{"formula": "CaMg4Co6Si3Ni2Sn2", "sg": "Amm2", "xc": "ML-HSE06", "estimated band gap [eV]": 0.00}
{"formula": "NaCoTiO₄", "sg": "P1̄, No. 2", "xc": "ML-r²SCAN", "remark": "without LO-TO splitting", "highest zone-center phonon [cm-1]": 749}
{"formula": "Bi₂SeS₂", "sg": "P321, No. 150", "xc": "ML-HSE06", "estimated band gap [eV]": 1.41}
{"formula": "monolayer MoS2 on AuIn2(111)", "xc": "ML-r2SCAN+rVV10 with HSE06 band edges", "remark": "this method failed a lab check", "electron barrier [eV]": 0.42}
{"formula": "monolayer GaSe on PdBi2", "xc": "ML-r2SCAN+rVV10 with HSE06 band edges", "remark": "this method failed a lab check", "electron barrier [eV]": 0.51}
{"formula": "Zn₂SiO₄", "sg": "Pbca, No. 61", "case": "In_Si", "xc": "an ML model of the study of a defect (r2SCAN, against HSE06's band edges)", "remark": "further charges may be stable", "defect's formation energy in mid-gap, under the growth that favours it [eV]": 2.92}
{"formula": "S-Ge-As glass (29 at.% Ge and 25 at.% As, balance S)", "xc": "ML-r2SCAN+rVV10", "remark": "a learned potential made the glass", "density [g/cm³]": 3.53}
{"formula": "GaSiSe", "sg": "R3̄m, No. 166", "xc": "ML-r²SCAN", "electron effective mass [m_e]": 0.206}
{"formula": "zircosulfate (Zr(SO₄)₂·4H₂O)", "case": "F_O", "xc": "ML-HSE06", "remark": "further charges may be stable", "transition level above valence band (+1/0) [eV]": 4.26}
{"formula": "K₂HoF₅", "sg": "Pnma, No. 62", "xc": "ML-r2SCAN+rVV10", "bulk modulus [GPa]": 50.1}
{"formula": "amorphous Hf64Al21Cu15 oxide", "xc": "ML-r2SCAN with HSE06's shift", "remark": "a learned potential made the glass; this method failed a lab check", "estimated Tauc gap [eV]": 4.52}
{"formula": "zirconium niobium lanthanum oxide glass (Nb/(Zr+Nb+La) = 0.25, La/(Zr+Nb+La) = 0.07)", "xc": "ML-r2SCAN with HSE06's shift", "remark": "a learned potential made the glass; this method failed a lab check", "estimated Tauc gap [eV]": 4.47}
{"formula": "LaAg4Sb3F16", "sg": "P21/m", "xc": "an ML model of an optimally tuned hybrid with spin-orbit coupling", "estimated band gap [eV]": 5.97}
{"formula": "CaAl2Sb2(AsO4)6", "sg": "R-3", "case": "(10-14) surface, from the bulk band edges", "xc": "ML-HSE06", "ionization potential [eV]": 9.21}
{"formula": "LiScTe₂", "sg": "P3̄m1, No. 164", "case": "neutral V_Li, Li-rich", "xc": "ML-r2SCAN+rVV10", "formation energy [eV]": 1.87}
{"formula": "β-Al₁.₂₅Ga₀.₇₅O₃/β-Al₀.₇₅In₀.₅Ga₀.₇₅O₃ (substrate: β-Ga₂O₃(010))", "xc": "an ML model of a dielectric-dependent hybrid + spin-orbit coupling", "remark": "this method failed a lab check", "hole barrier from the first layer into the second [eV]": -0.10}
{"formula": "ZrBON glass (26.4 at.% Zr, 10.3 at.% B, 53.1 at.% O and 10.1 at.% N)", "xc": "ML-r²SCAN", "remark": "a learned potential made the glass", "static dielectric constant": 20.0}
{"formula": "amorphous Sc0.9Ge0.1O1.55 on Si3Ge", "xc": "ML-r2SCAN with hybrid band edges", "remark": "a learned potential made the glass; this method failed a lab check", "electron barrier [eV]": 1.87}
{"formula": "tetragonal WSi₂(001)/orthorhombic PdS₂(001) interface", "xc": "ML-r2SCAN+rVV10", "remark": "this method failed a lab check", "work of separation [J/m²]": 1.29}
{"formula": "Ca₂ZnO₃", "sg": "P3̄m1, No. 164", "case": "C_O, in the growth that favours it most", "xc": "ML-r2SCAN with HSE06 band edges", "remark": "further charges may be stable", "formation energy with Fermi level in mid gap [eV]": 4.52}
{"formula": "Ti3Si16Pd3W2", "sg": "Im-3m", "case": "(110) surface", "xc": "an ML model of the study of adsorption in HSE06+D4 (starting from r2SCAN+rVV10's structures)", "adsorption energy of S by HSE06+D4 [eV]": -2.06}
{"formula": "Mg₂Ni₂Zn", "sg": "P4/mbm, No. 127", "case": "(201) surface plane", "xc": "ML-r²SCAN", "surface energy [J/m2]": 1.27}
{"formula": "Pt₃Sn(111)/Hf-terminated SrHfO₃(010) interface", "xc": "ML-r2SCAN+rVV10", "remark": "this method failed a lab check", "work of separation [J/m²]": 1.25}
{"formula": "orthorhombic BaCO₃(101)/SiO₂(001) [P4₁2₁2] interface", "xc": "ML-r2SCAN+rVV10", "remark": "this method failed a lab check", "work of separation [J/m²]": 1.66}